Machine-learning estimates, not calculations

[estimated r²SCAN+rVV10] Pnma GeS(001) on Immm RbO(001): interface separation energy = 0.29 J/m²
[estimated r²SCAN+rVV10] Cmcm ScGe(010) on P63/mmc Ru(0001): interface separation energy = 3.29 J/m²
[estimated r²SCAN+rVV10] Pnnm InS(010) on P63mc CdBr2(0001): interface separation energy = 0.19 J/m²
[estimated r²SCAN+rVV10] CdSnAs2(110) [I-42d]/Rb2Te(110) [Fm-3m] junction: interface separation energy = 0.49 J/m²
[estimated r²SCAN+rVV10] Y(0001) in contact with Ti-terminated TiB2(0001) (remark: this method has passed no lab check, and failed one on pairs that react): work of interfacial separation per unit area = 3.17 J/m²
[estimated r²SCAN+rVV10] CoPt(100) [P4/mmm]/TaRu(110) [P4/mmm] junction: interface separation energy = 5.06 J/m²
[estimated r²SCAN+rVV10] GeSe(100) [Pnma]/AgInSe2(110) [I-42d] junction: interface separation energy = 0.31 J/m²
[estimated r²SCAN+rVV10] MoB2(10-11) [R-3m]/TiN(100) [Fm-3m] junction: interface separation energy = 2.62 J/m²